## monoclinic Co3Fe8MoV4 (Pm)
ML-r²SCAN results
maximum sphere-projected spin moment: 2.7 μB

## tetragonal Co2Ga2Y (P4/nmm)
ML-r²SCAN results
maximum sphere-projected spin moment: 1.3 μB

## tetragonal CrCuRuS4 (P4122)
ML-r²SCAN results
maximum sphere-projected spin moment: 2.6 μB

## cubic Cu3In4LaO12 (Im-3)
ML-r2SCAN+U results
maximum sphere-projected spin moment: 0.8 μB

## cubic Cr4GaS8Tl (F-43m)
ML-r²SCAN results
maximum sphere-projected spin moment: 2.8 μB

## monoclinic CoLaO6SrW (P21)
ML-r2SCAN+U results
maximum sphere-projected spin moment: 2.6 μB

## orthorhombic GeMnS4Sr (Fdd2)
ML-r2SCAN+rVV10 results
maximum sphere-projected spin moment: 4.2 μB

## tetragonal Cu2EuLa3O8 (P4mm)
ML-r2SCAN+U results
maximum sphere-projected spin moment: 5.9 μB

## tetragonal Au2CrRh (I-4m2)
ML-r²SCAN results
maximum sphere-projected spin moment: 3.3 μB

## tetragonal CePuRe3Ti5 (P4/mnc)
ML-r²SCAN results
maximum sphere-projected spin moment: 4.3 μB

## FeYO2F2 (C2/c)
ML-r2SCAN+U results
maximum sphere-projected spin moment: 3.9 μB

## WCr3As2 (Fmm2)
ML-r²SCAN results
maximum sphere-projected spin moment: 2.8 μB